Estimates for ideal, clean interfaces

formula  theory  remark  W_sep [J m-2]
cubic TiIr3(110) deposited on tetragonal MgGeP2(100)  ML-predicted r²SCAN+rVV10  this method failed a lab check: work of separation  3.47
cubic LuMg(100) deposited on tetragonal Ba2OTe(001)  ML-predicted r²SCAN+rVV10  this method failed a lab check: work of separation  0.58
Pm-3n V3Sn(100) on I4/mcm Ni2B(101)  ML-predicted r²SCAN+rVV10  -  4.28
cubic CdSe(111)A deposited on cubic SrCl2(111)  ML-predicted r²SCAN+rVV10  -  0.26
cubic Cu(111) deposited on rhombohedral MnTiO3(0001)  ML-predicted r²SCAN+rVV10  this method failed a lab check: work of separation  1.19
I41/amd Mo2N(101) on Pnna BiNbO4(010)  ML-predicted r²SCAN+rVV10  this method failed a lab check: work of separation  2.37
P6/mmm TiB2(0001) on P63/mmc Re(0001)  ML-predicted r²SCAN+rVV10  -  5.73
tetragonal MoO2(100) deposited on orthorhombic RuAl2(101)  ML-predicted r²SCAN+rVV10  this method failed a lab check: work of separation  2.18